Surrogate-model predictions

According to ML-HSE06, a palladium–oxygen defect pair ($\mathrm{Pd_{C}}$–$\mathrm{O_{i}}$) in C (space group Fd-3m) has a binding energy of the complex (energy released on pairing) for $\mathrm{Pd_{C}}^{2+}$ + $\mathrm{O_{i}}^{0}$ ⇌ ($\mathrm{Pd_{C}}$–$\mathrm{O_{i}}$)$^{2+}$ of 2.42 eV.
According to ML-predicted HSE06, a manganese–silicon defect pair ($\mathrm{Mn_{In}}$–$\mathrm{Si_{In}}$) in bixbyite In$_{2}$O$_{3}$ (space group Ia-3) has a binding energy of the complex (energy released on pairing) for $\mathrm{Mn_{In}}^{1+}$ + $\mathrm{Si_{In}}^{1+}$ ⇌ ($\mathrm{Mn_{In}}$–$\mathrm{Si_{In}}$)$^{2+}$ of 0.01 eV.